Machine-learning estimates, not calculations

[ML-predicted r2SCAN+rVV10] LaMg (100)/TaSi2 (10-10): interface separation energy = 3.28 J/m²
[ML-predicted r2SCAN+rVV10] YMg (110)/Ga (001): interface separation energy = 2.25 J/m²
[ML-predicted r2SCAN+rVV10] ScNi2 (110)/Mo3Ga (110): interface separation energy = 5.76 J/m²
[ML-predicted r2SCAN+rVV10] ZrOS (110)/K2Te (110): interface separation energy = 0.92 J/m²
[ML-predicted r2SCAN+rVV10] C2/m TiO(20-1) on Pm-3m ThRh3(100): interface separation energy = 4.7 J/m²
[ML-predicted r2SCAN+rVV10] P4/mmm CoPt(100) on P6/mmm SrPd5(0001): interface separation energy = 3.79 J/m²
[ML-predicted r2SCAN+rVV10] Fm-3m RbI(100) on P2/c InNbO4(110): interface separation energy = 0.48 J/m²
[ML-predicted r2SCAN+rVV10] Nd (0001)/monoclinic ZrO2 (110) (remark: this method failed a lab check: work of separation): interface separation energy = 1.65 J/m²
[ML-predicted r2SCAN+rVV10] film of Rh (001) on δ-MoN-type MoN (0001) (remark: this method has passed no lab check, and failed one on pairs that react): work of interfacial separation per unit area = 3.88 J/m²
[ML-predicted r2SCAN+rVV10] LuIr2 (111)/MgO2H2 (0001) (remark: this method failed a lab check: work of separation): interface separation energy = 1.63 J/m²
[ML-predicted r2SCAN+rVV10] Nb (100)/RuSi (110) (remark: this method failed a lab check: work of separation): interface separation energy = 4.77 J/m²
[ML-predicted r2SCAN+rVV10] Ta2C (0001)/BaSnF6 (10-10) (remark: this method failed a lab check: work of separation): interface separation energy = 1.74 J/m²
[ML-predicted r2SCAN+rVV10] Fm-3m LaS(100) on P-62m SrAs(10-10) (remark: this method failed a lab check: work of separation): interface separation energy = 0.99 J/m²
[ML-predicted r2SCAN+rVV10] TaS2 (0001)/YB4 (110): interface separation energy = 1.92 J/m²
[ML-predicted r2SCAN+rVV10] SrMg2N2 (0001)/BaBiO3 (001): interface separation energy = 1.3 J/m²
[ML-predicted r2SCAN+rVV10] Fm-3m Ir(110) on Fm-3m YP(100): interface separation energy = 3.78 J/m²